Read every value below as a machine-learned estimate of what the stated method would give, not as a calculation or measurement. Some random noise has been added.

Result for Zn on Si's site next to interstitial Ag in zinc-blende SiGe (F-43m, an ordered alloy), ML-HSE level, binding energy (neutral defects, isolated defects minus complex): about 1.7 eV.
Result for the Re (hcp)/SiGe(110) heterointerface hosting the vanadium interstitial (remark: an idealized interface), ML-r²SCAN level, segregation energy (minimum dopant energy over interface sites minus its energy within the semiconductor): -2.48 eV.
Property: interface segregation energy (lowest-energy interface site minus semiconductor bulk site); system: an interstitial chlorine atom at the interface that Ge(100) forms with Ti (remark: an idealized interface); ML-r²SCAN value: -4.0 eV.
For interstitial Ag next to interstitial Cu in Cu2O (Pn-3m), ML-HSE gives the binding energy (energy cost of separating the pair) for neutral pair from neutral constituents as about 0.89 eV.
For reference, the ML-r2SCAN+rVV10 film-substrate work of separation (including relaxation, with the impurity remaining on the surface where it is more stable) for Ag(001) on PdCoO2(01-12) (delafossite structure) with 9.3 atoms/nm² of boron trapped beneath the film (remark: this method has passed no lab check, and failed one on pairs that react) is 0.54 J m-2.
Note that the ML-r²SCAN interface segregation energy (referenced to the dopant inside the semiconductor, negative if the best interface site attracts it) for palladium at an interstitial site placed at the Ru2Si-on-Ge(111) interface (remark: an idealized interface) is about -1.5 eV.
The value we adopt for the ML-r2SCAN+rVV10 separation energy per unit area (after relaxation, impurity kept on the side that minimizes the energy) of Sb(0001) on WO2(111) (tugarinovite structure) with 13.7 atoms/nm² of oxygen where the two meet (remark: this method has passed no lab check, and failed one on pairs that react) is 0.9 J m-2.
The ML-HSE number for the E_bind (neutral pair from neutral constituents, positive = bound) of a nearest-neighbor Cd_Ge–Ni_i pair in diamond-cubic Ge (No. 227) is 1.25 eV.
For a Fe-vacancy complex in germanium, the binding energy (positive if they attract) (between neutral defects) at the ML-HSE level of theory is 1.49 eV.
Checked the ML-HSE pairing energy (neutral pair from neutral constituents, positive if bound) for Mg on Ge's site next to N on O's site in rutile GeO2 (P42/mnm) and got 0.60 eV.
The predicted binding energy (positive if they attract) (between neutral defects) for a nearest-neighbor Zr_{i}–N_{i} pair in diamond cubic Si, using ML-HSE, is 2.3 eV.
For an interstitial copper atom attached to a monovacancy with three P substituted in its first shell in diamond cubic Si (Fd-3m), the ML-HSE sequential binding energy (energy with which the preformed neutral cluster holds one further neutral interstitial) is 3.7 eV.
The ML-r²SCAN prediction for the interfacial segregation energy (energy at the preferred interface site, taking the semiconductor interior as zero) of substitutional tellurium at the Si(111) face beneath a layer of LaIr5 (relaxed from COD 1523280) (remark: an idealized interface) is about -1.34 eV.
[ML-HSE] The binding energy of the complex (positive if bound) for neutral defects for Cu on Ge's site next to interstitial vanadium in diamond-cubic Ge (Fd-3m) is 2.5 eV.
